{"formula": "Al2CaTe2O2", "sg": "Cccm", "xc": "ML-DFT (r2SCAN)", "frequency of the highest polar LO mode [cm-1]": 777}
{"formula": "In2Cr3O12", "sg": "C2/c", "xc": "ML-DFT (r2SCAN)", "frequency of the highest polar LO mode [cm-1]": 1072}
{"formula": "Sr6DyGaSe6O21", "sg": "C2/m", "xc": "ML-DFT (r2SCAN)", "frequency of the highest polar LO mode [cm-1]": 871}
{"formula": "RbSeO2F", "sg": "P2_1/m", "xc": "ML-DFT (r2SCAN)", "frequency of the highest polar LO mode [cm-1]": 948}
{"formula": "Sm2CuSn2O14Te2", "sg": "P-1", "xc": "ML-r2SCAN and HSE06", "frequency of the highest polar LO mode [cm-1]": 846}
{"formula": "FeMnSrF7", "sg": "Pnma", "xc": "ML-r2SCAN+U and HSE06", "frequency of the highest polar LO mode [cm-1]": 612}
{"formula": "Au3Co6Ba7O3F20", "sg": "P-1", "xc": "ML-r2SCAN+U and HSE06", "frequency of the highest polar LO mode [cm-1]": 667}
{"formula": "Gd2GeMoO8", "sg": "I-4", "xc": "ML-DFT (r2SCAN)", "frequency of the highest polar LO mode [cm-1]": 883}
{"formula": "CrGaSr3O6", "sg": "R-3c", "xc": "ML-DFT (r2SCAN)", "frequency of the highest polar LO mode [cm-1]": 641}
{"formula": "Sb4TeS7", "sg": "P1", "xc": "ML-r2SCAN and r2SCAN+rVV10", "frequency of the highest polar LO mode [cm-1]": 356}
{"formula": "YAgF4", "sg": "C2/c", "xc": "ML-DFT (r2SCAN)", "frequency of the highest polar LO mode [cm-1]": 488}
{"formula": "BiGa7Sb4Se24O2", "sg": "P1", "xc": "ML-r2SCAN+rVV10 and r2SCAN", "frequency of the highest polar LO mode [cm-1]": 535}
{"formula": "VZr2Se5", "sg": "C2/c", "xc": "ML-r2SCAN+U and PBEsol+U", "frequency of the highest polar LO mode [cm-1]": 275}
{"formula": "Zr3La2CaSr2O12", "sg": "P1", "xc": "ML-r2SCAN and HSE06", "frequency of the highest polar LO mode [cm-1]": 733}
{"formula": "Tm(OH)3 (thulium hydroxide)", "sg": "P6_3/m", "xc": "ML-r2SCAN and HSE06", "frequency of the highest polar LO mode [cm-1]": 3768}
{"formula": "W2Si3As3S4", "sg": "P-6", "xc": "ML-r2SCAN and r2SCAN+rVV10", "frequency of the highest polar LO mode [cm-1]": 533}